Surrogate-model predictions

Calculations on the Ag_Ir–V_Ir complex in fcc Ir with estimated r2SCAN yield a migration barrier of 2.46 eV. With ML-estimated HSE06, we obtain for a complex of Y on the Zn site and a vacancy on the Zn site in InGaZnO4 [P2/m] (an ordered alloy) (remark: shallow levels aren't counted) a +2/+1 level relative to the VBM of 0.73 eV. Calculations on In on Zr's site next to Ti on Zr's site in monoclinic ZrO2 with ML-predicted HSE06 (remark: shallow levels aren't counted) yield a 0/-1 charge-state transition energy above the VBM of 0.67 eV. Calculations on antimony replacing a silicon atom next to selenium substituting for silicon in silicon with surrogate HSE06 yield a binding energy of the complex formed via Sb_Si(+1) + Se_Si(0) → Sb_Si–Se_Si(+1) of 0.65 eV. Calculations on In on Zr's site next to a vacancy of O in HfZrO4 [Pc] (an ordered alloy) with ML-predicted HSE06 yield a charge-neutral pair binding energy of 3.93 eV. With surrogate HSE06, we obtain for a nearest-neighbor pair of an extra, interstitial Ni atom and As on the La site in hexagonal La2O3 a binding energy (positive if they attract) (As_La(+2) + Ni_i(+2) → As_La–Ni_i(+4)) of 0.33 eV. With surrogate HSE06, we obtain for one Li atom in place of a host In atom as a nearest neighbour of a single Mg atom replacing In in zinc-blende InP [F-43m] a binding energy (positive if they attract) (Li_In(0) + Mg_In(-1) + h⁺ → Li_In–Mg_In(0)) of 0.36 eV. With ML-predicted HSE06, we obtain for the Be_Si-Zr_Si pair in α-quartz SiO2 a pair binding energy (Be_Si(-2) + Zr_Si(0) → Be_Si–Zr_Si(-2)) of 0.27 eV. Calculations on a nearest-neighbor pair of a C interstitial and a Cr_Ge substitution in zinc-blende SiGe (an ordered alloy) with estimated HSE06 yield a complex binding energy for total charge -2 of 1.01 eV. With ML-estimated r2SCAN, we obtain for Se_As bound to a nearest-neighbour As vacancy, q = -2 in InGaAs2 [P-4m2] (ordered zinc-blende) a long-range migration barrier of 2.75 eV. With surrogate HSE06, we obtain for the +2 state of the Be interstitial in BN [F-43m] (zinc-blende) an activation energy for migration of 1.73 eV. Calculations on substitutional As on the O sublattice diffusing with a O vacancy in charge state +1 in ZnO (wurtzite) with ML-estimated r2SCAN yield a long-range migration barrier of 2 eV.